Rough figures, taken from calculations and perturbed at random

rhombohedral LaAlO3 (R-3c), first-neighbour pair formed by a single Sr atom replacing La and the Sr_La substitutional defect; approximate HSE06 (remark: the host may rearrange around Sr_La–Sr_La(+1)); ε(+1/0) − E_V -0.09 eV
monoclinic HfO2, Si on Hf's site next to interstitial Cu; approximate HSE06 (remark: some electrons of Si_Hf(-2) may be the host's own); binding energy for Si_Hf(-2) + Cu_i(+1) → Si_Hf–Cu_i(-1) 2.05 eV
monoclinic ZrO2 (P21/c), Ca_Zr-Si_Zr complex; approximate HSE06 (remark: some electrons of Ca_Zr–Si_Zr(-3) may be the host's own); thermodynamic -2/-3 level above the valence band 5.13 eV
α-Al2O3, Si replacing an Al atom beside C substituting for Al; approximate HSE06; transition level below conduction band (+3/+2) 7.94 eV
β-Ga2O3, diffusing Mo interstitials, q = +4, unpaired electrons: 2; approximate r2SCAN (remark: r2SCAN's barrier changed by +0.31 eV from the smaller supercell to the larger, so it may not be converged in the cell's size; In r2SCAN a form with the displaced host atom further from the guest, or the host further rearranged, lies up to 0.3 eV below the lowest compact form); rate-limiting migration barrier (along [0 0 1]) 1.77 eV
α-BeO, B in place of one Be atom next to a F_O substitution; approximate HSE06 (remark: B_Be–F_O can rearrange into a lower defect); binding energy (attraction positive) for B_Be(-1) + F_O(+1) → B_Be–F_O(0) 1.5 eV
bulk hexagonal BN, Si in place of one B atom beside a N_B substitution; approximate HSE06 (remark: the host may rearrange around N_B–Si_B(0)); transition level below conduction band (+1/0) 2.77 eV
wurtzite ZnO, S_O-V_Zn pair; approximate HSE06 (remark: S_O–v_Zn can rearrange into a lower defect); reaction energy gain for S_O(0) + v_Zn(0) → S_O–v_Zn(0) 2.7 eV
CdTe (F-43m), Ar migration by the interstitial mechanism, zinc-blende, charge 0; approximate HSE06; activation energy for migration (in all three dimensions) 1.3 eV
GaN (P63mc), migration of interstitial Ti, wurtzite, charge +2, unpaired electrons: 2; approximate r2SCAN (remark: If the spin changes on the way, to 0 unpaired electrons, the barrier in r2SCAN could be as low as 1.26 eV; If the spin changes on the way, to 0 unpaired electrons, the barrier in HSE06 could be as low as 1.52 eV); migration enthalpy (within the (0 0 1) plane) 2.14 eV
diamond cubic Si, tellurium in place of one silicon atom; approximate HSE06; +2/+1 level, VBM-referenced 0.85 eV
sinoite (Si2N2O), nearest-neighbor pair of a vacancy on the O site and C substituting for N; approximate HSE06; fixed-charge binding energy (q = -1) 0.01 eV
HfZrO4 (Pc), substitutional C on the O sublattice next to an Y_Zr substitution, an ordered alloy; approximate HSE06; ε(+2/+1) − E_V 3.34 eV
SrTiO3, Ge in interstitial configuration in charge state +4, tetragonal; approximate HSE06; migration barrier (in all three dimensions) 0.83 eV
cubic Y2O3 (Ia-3), Hf occupying one Y site with Hf on the Y sublattice as its nearest neighbour; approximate HSE06; binding energy for Hf_Y(0) + Hf_Y(0) → Hf_Y–Hf_Y(0) -0.1 eV
alpha-quartz SiO2, P substituting for Si and C on the O sublattice side by side; approximate HSE06 (remark: the host may rearrange around C_O–P_Si(+3); C_O–P_Si(+3) may not be converged); +3/+1 thermodynamic level (from VBM) 0.39 eV
diamond-cubic Ge (Fd-3m), Ge vacancy as a nearest neighbour of the Ga_Ge substitutional defect; approximate HSE06; binding energy (positive if they attract) (Ga_Ge(-1) + v_Ge(-1) → Ga_Ge–v_Ge(-2)) 0.14 eV
wurtzite AlN (P63mc), nearest-neighbour configuration of Ca on the Al sublattice and one C atom in place of a host N atom; approximate HSE06; -1/-2 level, VBM-referenced 2.69 eV
fluorite CaF2, interstitial H next to interstitial H; approximate HSE06; location of ε(+2/0) above the valence band edge 3.81 eV
c-In2O3, W_In substitution paired with a H interstitial; approximate HSE06 (remark: at or just beyond a band edge in HSE06); transition level below conduction band (+3/+1) 0.28 eV
GeO2 (P3121), Br_int^-1, α-quartz; approximate r2SCAN; activation energy for migration (along [0 0 1]) 0.47 eV